Properties predicted by machine learning for known or invented materials (not calculations).

ML-r²SCAN run on glassy Co0.58B0.17P0.25 (remark: a learned potential made the glass; the modulus is about 15% above a fully relaxed glass's) finished: Young's modulus = 182 GPa
ML-r²SCAN run on glassy Si0.77Ge0.14Zn0.09O1.91 (remark: a learned potential made the glass) finished: static dielectric constant = 4.49
ML-r²SCAN run on intermetallic Nb8VMo32W3 (P6mm, No. 183) finished: bulk modulus = 256 GPa
ML-HSE run on Mg3HfO5 (C2/m), V on Hf's site (remark: further charges may be stable) finished: transition level above valence band (+1/0) = 1.78 eV
ML-r²SCAN run on CsScO2 (Fd-3m), (111) surface, from the bulk band edges finished: ionization energy = 3.25 eV
ML-r2SCAN+rVV10 run on NaCuGa2Te4 (sodium copper gallium telluride) (P222_1, No. 17) finished: shear modulus = 15.7 GPa
ML-r²SCAN run on BiNbO4 (bismuth niobium oxide) (C2, No. 5), (2 0 -1) facet, from the bulk band edges finished: ionization energy = 7.21 eV
ML-r²SCAN run on intermetallic ScPd3Cu (1 0 0) surface (Cmcm, No. 63) finished: surface energy = 1.63 J/m2
ML-r²SCAN run on Ho2FeSn4Ge2 (holmium iron tin germanide) (I4/mmm, No. 139) (remark: 4f levels left out) finished: estimated band gap = 0.00 eV
ML-r²SCAN run on Rb2AgAsS4 (I-4, No. 82) finished: formation energy = -0.72 eV/atom
ML-r2SCAN+rVV10 with HSE06 band edges run on TiS3 monolayer in contact with Pd(100) (remark: this method failed a lab check) finished: electron barrier = 0.30 eV
ML-r²SCAN run on Ba2La6Mg3Zn6Au4 (Cm, No. 8) finished: shear modulus = 16.6 GPa
ML-r2SCAN+rVV10 run on Y6Ti2AsTe3 (C2/m, No. 12) finished: bulk modulus = 66 GPa
ML-r²SCAN run on PtInLa (P213), (100) surface finished: adsorption energy of OH by r2SCAN = -1.87 eV
ML-r²SCAN run on NiMg2V2O8 (nickel magnesium vanadium oxide) (P2_1/c, No. 14) finished: formation energy = -2.54 eV/atom
ML-r²SCAN run on amorphous Ag74Ge18W8 oxide (remark: a learned potential made the glass) finished: static dielectric constant = 15.6